Q: What does ML-r2SCANh give for monoclinic Na₅GaGe₂ in P2₁/m?
A: The estimated VBM–CBM gap is 0.7 eV.

Task: estimate the ML-HSE result for CdSO4 in Cmcm.
Answer: optical dielectric constant 2.7